Machine-learning estimates for real and hypothetical materials:

Calculations on RuGaO4 (I4_1md) with ML-hybrid DFT (HSE06) yield an electronic dielectric constant of 8.5.